The following values are all machine-learning estimates of the named functional's results, rather than calculations or measurements. Some random noise has been added.

Estimated neutral-state binding energy for an interstitial Ta atom immediately neighbouring an extra Li atom between lattice sites in germanium (estimated HSE06): 0.6 eV.
Here the neutral-pair binding energy for a defect pair in SiGe, ordered as zinc blende (the real alloy is random) with the Se_Si substitutional defect next to a single H interstitial is given by estimated HSE06 as 1.5 eV.
For a system consisting of F at an interstitial site bound to the NV complex in Ge (Fd-3m) (remark: all defects neutral), the estimated HSE06 interstitial trapping energy is 2.01 eV.
Entry for the Ni interstitial next to a single P atom replacing Si in Si: estimated HSE06 association energy (energy released on pairing, with all species neutral) = 0.46 eV.
In the case of Sr on the Si sublattice adjacent to one vanadium atom in an interstitial position in Si (Fd-3m), the neutral-pair binding energy from estimated HSE06 is 2.9 eV.
Turning to a vacant site bordered by two B and one N in substitutional positions in Si (Fd-3m) (remark: all defects neutral), the estimated HSE06 total cluster binding energy amounts to 3.46 eV.
Entry for a monovacancy with two S substituted in its first shell in germanium with Mo at an interstitial site attached (remark: all defects neutral): estimated HSE06 binding energy of the added interstitial = about 2.5 eV.
Method: estimated HSE06; property: association energy (energy released on pairing, with all species neutral); structure: an interstitial Ni atom and Na at an interstitial site side by side in germanium; value: about 1.06 eV.
